ML-HSE06 gives a Br$_{O}$ center in WU$_{3}$Rb$_{2}$O$_{12}$ (C2/m, #12) (remark: further charges may be stable) an E(+/0) - E$_{VBM}$ of 1.36 eV. ML-r²SCAN predicts that AlMg$_{2}$SrN$_{3}$ (Pbca, #61) (at 300 kelvin) has a lattice thermal conductivity κ$_{l}$ in the absence of isotopic disorder of 5.5 W/mK. ML-HSE06 predicts that ZrU2Ti6Te12S6 (Cc) has an ion-clamped dielectric constant of 12.1. ML-HSE06, on the structure from r²SCAN+U predicts that NaNO$_{2}$ (Imm2, #44) has an ion-clamped dielectric constant of 2.12. ML-r²SCAN+rVV10 gives PbS(311) surface (Fm$\bar{3}$m, #225) a surface energy of 0.47 J/m^2. ML-r²SCAN+D3 gives amorphous Ge27Si9Te64 (remark: a learned potential made the glass) a per-atom formation energy of 0.05 eV/atom. ML-r²SCAN and HSE06 predicts that Cs$_{2}$NiFeC$_{6}$N$_{6}$ (Fm$\bar{3}$m, #225) has a static dielectric constant κ of 6.7. ML-r²SCAN with hybrid band edges predicts that 4H-SiC covered by Dy$_{0.8}$Al$_{0.2}$O$_{1.5}$ (remark: a learned potential made the glass; this method failed a lab check; 4f levels left out) has a conduction band offset (barrier for electrons) of 0.20 eV. ML-r²SCAN+rVV10 predicts that GaCu$_{2}$GeTe$_{3}$S (Pmn2$_{1}$, #31) has an estimated bandgap of 0.00 eV. ML-r²SCAN+rVV10 with HSE06 band edges gives Pm-3m BaSnO3(100) on F-43m BP(110) a valence-band edge of BaSnO$_{3}$ above that of BP of -2.06 eV. ML-r²SCANh predicts that ZnYPO5 (P3121) (remark: without LO-TO splitting) has a maximum zone-center phonon frequency (no LO-TO splitting) of 1085 cm^-1. ML-r²SCAN predicts that amorphous La54Y36Sr10 oxynitride with 30% N (remark: a learned potential made the glass) has a static dielectric constant of 24.1. ML-r²SCAN+rVV10 with HSE06 band edges gives a Cs$_{Li}$ center in Y$_{2}$LiCsO$_{4}$ (Cmcm, #63) (remark: further charges may be stable) an E(+/0) - E$_{VBM}$ of 1.69 eV. ML-r²SCAN+rVV10 predicts that amorphous Sr78Te14C8 oxide (remark: a learned potential made the glass) has a Young's modulus of 49.7 GPa. ML-r²SCAN+rVV10 with HSE06 band edges gives fcc Pd(111) deposited on cubic SrTe(100) (remark: this method failed a lab check) a barrier height Φ$_{Bn}$ of 0.89 eV. ML-RPBE gives GaHf$_{3}$N(130) surface (Cmcm, #63) a ΔE_H (RPBE) of -1.15 eV. ML-r²SCAN+rVV10 gives hexagonal BeO(11$\bar{2}$0)/orthorhombic Sr$_{3}$Sn$_{2}$O$_{7}$(100) (remark: this method failed a lab check) a work of separation per unit area of 1.20 J/m^2. ML-r²SCAN+rVV10 with HSE06 band edges predicts that CuAu(101) in contact with HfO$_{2}$(001) (tetragonal zirconia type) has a barrier height Φ$_{Bn}$ of 1.89 eV. ML-r²SCAN+rVV10 gives Ir$_{2}$ZnY$_{2}$Cs$_{2}$S$_{9}$ (R$\bar{3}$m, #166) an estimated bandgap of 0.24 eV. ML-r²SCAN gives Cs3LaZr6Sc9N19 (P-3m1) a CBM effective mass of 0.43 mₑ. ML-r²SCAN predicts that NaTi$_{5}$As$_{2}$(101) surface (I4/mcm, #140) has a work function of 3.36 eV. ML-r²SCAN with hybrid band edges predicts that 4H-SiC covered by B$_{0.6}$Lu$_{0.4}$O$_{1.5}$ (remark: a learned potential made the glass; this method failed a lab check) has a conduction band offset (barrier for electrons) of 1.70 eV. ML-r²SCAN+rVV10 predicts that Ca$_{2}$OBr$_{2}$ (F$\bar{4}$3m, #216) has a CBM effective mass of 0.44 mₑ. ML-HSE06 predicts that amorphous Sc65Y28Ti7 oxide (remark: a learned potential made the glass) has an estimated band gap including tail states of 4.70 eV. ML-G0W0 with spin-orbit coupling gives Pb$_{3}$GeF$_{8}$ (Imm2, #44) an estimated bandgap of 6.09 eV. ML-r²SCAN+rVV10 gives Cd(0001) in contact with TaN-terminated TaN(11$\bar{2}$1) (ε-TaN type) (remark: this method failed a lab check) an interface separation energy of 1.59 J/m^2. ML-r²SCAN gives a film of Y$_{5}$Sn$_{3}$ on GaN(0001) an energy per unit interface area of 0.58 J/m^2. ML-r²SCAN+rVV10 predicts that a-Ta$_{2}$O$_{5}$–TiO$_{2}$–Nb$_{2}$O$_{5}$ (39.9 mol% Ta$_{2}$O$_{5}$, 55.1 mol% TiO$_{2}$, 5.1 mol% Nb$_{2}$O$_{5}$) (remark: a learned potential made the glass) has an energy of formation ΔE$_{f}$ of -3.10 eV/atom. ML-HSE06+SOC predicts that the interface of Al$_{0.5}$Ga$_{0.5}$As$_{0.4375}$Sb$_{0.5625}$ with AlAs, strained to InP (001) (remark: this method failed a lab check) has a valence-band edge of Al$_{0.5}$Ga$_{0.5}$As$_{0.4375}$Sb$_{0.5625}$ above that of AlAs of 0.69 eV. ML-HSE06+SOC predicts that the interface of GaAs$_{1-x}$P$_{x}$ (x = 0.5625) with Zn$_{x}$Mg$_{1-x}$S (x = 0.875), strained to GaAs$_{0.3125}$P$_{0.6875}$ (001) (remark: this method failed a lab check) has a conduction-band edge of Zn$_{0.875}$Mg$_{0.125}$S above that of GaAs$_{0.4375}$P$_{0.5625}$ of -0.12 eV. ML-r²SCAN+rVV10 with HSE06 band edges gives Ia-3 Dy2O3(110) on Fd-3m La2Hf2O7(110) (remark: 4f levels left out) a valence-band edge of Dy$_{2}$O$_{3}$ above that of La$_{2}$Hf$_{2}$O$_{7}$ of 0.27 eV. ML-r²SCAN predicts that Fe$_{82}$P$_{13}$C$_{5}$ metallic glass (at.%) (remark: a learned potential made the glass; the modulus is about 15% above a fully relaxed glass's) has a Young's modulus of 148 GPa.